Q: What does ML-DFT (r2SCAN) give for CdS2O7 (space group #2)?
A: The electronic contribution to the dielectric constant from r2SCAN is 2.39.

Task: estimate the ML-DFT (r2SCAN) result for CeMgN2 (space group #33).
Answer: ε∞ 7.73

Task: estimate the ML-DFT (r2SCAN) result for HfMo6S8 (space group P1).
Answer: electronic contribution to the dielectric constant from r2SCAN 14.9

Task: estimate the ML-DFT (r2SCAN) result for Zr3TiO8 (space group P21).
Answer: electronic contribution to the dielectric constant from r2SCAN 5.28

Q: What does ML-DFT (r2SCAN) give for ordered Cd0.8Zn0.2S (space group #160)?
A: The electronic contribution to the dielectric constant from r2SCAN is 5.51.

Task: estimate the ML-DFT (r2SCAN) result for Ra2Si3O8 (space group #4).
Answer: ε∞ 2.73

Q: What does ML-r²SCAN+U and HSE06 give for BaMg4S8 (space group #166)?
A: The ε∞ is 4.50.

Task: estimate the ML-r²SCAN+U and HSE06 result for CaFeF4 (space group #65).
Answer: ε∞ 2.10

Task: estimate the ML-r²SCAN and r²SCAN+rVV10 result for Ca2SnGeSe4 (space group #10).
Answer: ε∞ 9.6

Task: estimate the ML-hybrid DFT (HSE06) result for BaRa2CuSi2O8 (space group #2).
Answer: ε∞ 3.14

Q: What does ML-DFT (r2SCAN) give for Cs2Li3GaO4 (space group C2/c)?
A: The ε∞ is 3.19.

Q: What does ML-HSE06, on the structure from r²SCAN give for Li2TlLaO4 (space group #121)?
A: The ε∞ is 4.26.